Provenance: each value below was estimated by a machine-learned model emulating the named method, and none was calculated or measured. Some random noise has been added.

Result for the Te–Au complex (Te_C–Au_Si) in zincblende SiC, ML-estimated HSE06 level, binding energy Eb for neutral pair from neutral constituents (energy released on pairing): 3.1 eV.
The ML-estimated HSE06 data give the binding energy (positive if they attract) (between neutral defects) for As on O's site next to Ba on Hf's site in monoclinic HfO2 (P21/c) as 3.2 eV.
Estimated defect binding energy (pair and separate parts all uncharged, positive means bound) for the Ti_W substitutional defect and an extra Ag atom on the monolayer side by side in monolayer WSe2 (ML-estimated HSE06): 1.8 eV.
With ML-estimated HSE06, the E_bind (neutral defects, positive means attraction) for the platinum-calcium pair (Pt_i–Ca_Si) in zircon-type ZrSiO4 is 7.2 eV.
System: the complex formed by substitutional magnesium on the gallium site and substitutional copper on the gallium site (Mg_Ga–Cu_Ga) in zinc-blende gallium antimonide; functional: ML-estimated HSE06; binding energy (positive if they attract) (between neutral defects): 0.50 eV.
Our ML-estimated HSE06 estimate of the binding energy (drop in energy from two distant neutral defects to one neutral pair) for the Pd adatom next to Be substituting for Te in monolayer MoTe2 is about 1.9 eV.
